Learned estimates of DFT results for materials that may not exist (not first-principles results)

Calculations on the (100) facet of WAl5 in I4/mcm with ML-DFT (r2SCAN) yield a surface formation energy of 1.52 J/m².